ML-r2SCAN with HSE06 band edges gives an oxygen vacancy (V$_{O}$) in Sr$_5$Ta$_6$O$_{20}$ (P$\bar{1}$, triclinic) (remark: further charges may be stable) a transition level above valence band (+1/0) of 4.27 eV.

ML-DFT-HSE06 gives a native titanium interstitial (Ti$_{i}$) in ZrTi$_4$Sn$_3$O$_{16}$ (P2$_1$, monoclinic) (remark: further charges may be stable) a transition level above valence band (+1/0) of 3.77 eV.